Estimates, from a fitted model

ML-estimated thermal conductivity λ [W/(m K)]
Tl10Sn3Cl18 0.357
BaAgAs2 1.29
ScGaO3 11.5
Pnnm Sb4Se3 0.85
Ag2Se2S 1.34
NbCoGe 7.4
Rb6InAs3 0.64
MnNb0.04V0.96As 8.0
Hf3Fe3Sb4 4.33
tristrontium diantimonide (Sr3Sb2) 1.31
V0.0604Ti0.9466S2 4.58
Li2YbErF8 2.73
Pm-3m CsLaTi2O6 2.36
TiSbRh 14.3
RbSbO3 3.89
SbMnSCl2 1.01
Nb3Te4F 2.19
Sr2Sb0.08Ir0.92O4 2.08
KTmTe2 2.00
CuCo1.42Sn0.58Se4 1.14
KZn0.92Cd0.08F3 4.42
Pa-3 Pb6Bi5O7 5.8
RbCr3Se5 1.76
Tm2Co12P7 3.30